Properties predicted by machine learning for known or invented materials (not calculations).

Calculations on a Cd/GaAs(110) Schottky junction with ML-r2SCAN yield an interfacial energy per unit area (γ$_{int}$) of 0.6 J/m^2.

With ML-r2SCAN, we obtain for a Ta$_5$Si$_3$/InGaP$_2$(001) Schottky junction an interfacial energy per unit area (γ$_{int}$) of 0.9 J/m^2.